Compound; Symmetry; Case; Method; Remark; Result
Nb₃Te/AlGaN₂ (10-10) stack; -; -; ML-r2SCAN meta-GGA; -; γ_int 1.16 J m⁻²
HfMg₂Se₄; Cmmm, no. 65; (010) slab; ML-r2SCAN+rVV10; -; IP 5.98 eV
Zr₇Bi₁₆SiO₄₀; Cm, no. 8; -; ML-r2SCAN meta-GGA; -; total (electronic + ionic) dielectric constant 47.0
Sb₁₃Te₆₃S₂₄ glass; -; -; ML-r2SCAN+rVV10; a learned potential made the glass; Young modulus 19.3 GPa
Zn(N3)2; P21/c; C on N's site; ML-HSE06 hybrid DFT; further charges may be stable; acceptor level (0/-1) above E_v 1.46 eV
MgGeN₂; Pna2₁, no. 33; -; ML-HSE06 hybrid DFT; -; total (electronic + ionic) dielectric constant 8.5
Ti2CrPd9; P4/mmm; -; ML-r2SCAN meta-GGA; -; modulus of rigidity (G) 80 GPa
Cr4Se3S3; R3; -; ML-r2SCAN and r2SCAN+rVV10; -; total (electronic + ionic) dielectric constant 16.3
cobalt aluminide (110)/divanadium carbide (110) interface; -; -; ML-r2SCAN+rVV10; this method failed a lab check; interfacial work of separation 3.84 J m⁻²
P63/mmc Ta4AlC3(0001) on Cmc21 Bi2SiO5(100); -; -; ML-r2SCAN+rVV10 with HSE06 band edges; this method failed a lab check; electron Schottky barrier 1.41 eV
antimony (0001)/polar orthorhombic hafnia-structured zirconia (110) interface; -; -; ML-r2SCAN+rVV10 with HSE06 band edges; -; electron Schottky barrier 2.85 eV
indium phosphide/tin heterostructure, (001) orientation, at the in-plane lattice constant of InP; -; -; ML-HSE06 + SOC; this method failed a lab check; conduction band offset E_c(Sn) − E_c(InP) 0.30 eV
iodine in iridium at 550 K; -; -; ML-r2SCAN meta-GGA; -; segregation free energy at grain boundaries (ΔF_seg) -1.81 eV
FeCrZrBaCl₁₀; C2/c, no. 15; -; ML-r2SCAN+U+rVV10; -; heat of formation -1.95 eV atom⁻¹
RuC4O4I2; C2/c; -; ML-HSE06 hybrid DFT; -; predicted VBM–CBM gap 3.32 eV
Hf4ZrCo4; I4/m; (001) surface; ML-RPBE; -; RPBE-calculated hydrogen adsorption energy ΔE_H* -0.77 eV
Eu2Al3Si5; Ibam; -; ML-r2SCAN meta-GGA; -; predicted VBM–CBM gap 0.00 eV
RhBa₈P₃Br₄; R-3m, no. 166; -; ML-HSE06 hybrid DFT; -; predicted VBM–CBM gap 2.05 eV
BiSnRb; Cmc2₁, no. 36; (310) slab; ML-r2SCAN meta-GGA; -; IP 3.22 eV
film of hexagonal Sc₅Ge₃ (0001) on cubic cesium hexachlorostannate (100); -; -; ML-r2SCAN+rVV10 with HSE06 band edges; this method failed a lab check; electron Schottky barrier 0.61 eV
Hf₃CaN₅; Cmcm, no. 63; -; ML-r2SCAN meta-GGA; -; predicted VBM–CBM gap 0.00 eV
β-AlGaO₃/β-Ga₂O₃ heterostructure, (−201) orientation, at the in-plane lattice constant of β-Al₀.₂₅Ga₁.₇₅O₃; -; -; an ML model of a dielectric-dependent hybrid + SOC; this method failed a lab check; valence band offset E_v(β-AlGaO₃) − E_v(β-Ga₂O₃) -0.18 eV
tetragonal terbium oxytelluride (101) on top of hexagonal boron nitride (0001); -; -; ML-r2SCAN+rVV10; this method failed a lab check; interfacial work of separation 0.37 J m⁻²
TiVInC; P63mc; (11-20) surface; ML-r2SCAN meta-GGA; -; WF 3.72 eV
MgSiF₆; R-3, no. 148; -; ML-r2SCAN meta-GGA; -; clamped-ion permittivity ε_∞ computed with the r2SCAN functional 1.90
Sr4As2S; Fd-3m; at 300 K; ML-r2SCAN+rVV10; -; isotopically pure κ_ph 2.80 W/mK
V₂FeMnO₈; P2₁/c, no. 14; -; ML-r2SCAN meta-GGA; -; hole effective mass 8.4 m₀
ScMg₂KS₄; P-3m1, no. 164; -; ML-r2SCAN meta-GGA; -; electron effective mass m* 0.88 m₀
Na3TaO4; P2/c; -; ML-r2SCAN meta-GGA; -; total (electronic + ionic) dielectric constant 11.3
Al₄Mg₄Ca₆P₉; P2₁/c, no. 14; -; ML-r2SCAN meta-GGA; -; heat of formation -1.03 eV atom⁻¹
U₃Y₉Na₁₂Se₂S₂₄; P-1, no. 2; -; ML-r2SCAN meta-GGA; -; hole effective mass 23.4 m₀
SnGeP₂; Pm, no. 6; (010) slab; an ML model of the study of adsorption in HSE06 (starting from r2SCAN's structures); -; DFT-HSE06 adsorption energy of atomic oxygen 0.52 eV